Crystal & Space group & System & Functional & Surface energy [J m-2] \\
\hline
Ag₂AuI₄Nb & Pmn2₁ & (110) slab & ML-r2SCAN+rVV10 & 0.15 \\